Estimated by a model fitted to DFT

{"compound": "monoclinic HfO2", "space_group": "P21/c", "system": "nearest-neighbour pair of an interstitial K atom and Cd substituting for Hf", "method": "surrogate HSE06", "energy lowering upon pairing, Cd_Hf(0) + K_i(+1) → Cd_Hf–K_i(+1) [eV]": 0.54}
{"compound": "monoclinic ZrO2", "system": "Ge substituting for Zr in the first coordination shell of an interstitial Co atom", "method": "estimated HSE06", "pair binding energy at total charge -1 [eV]": 1}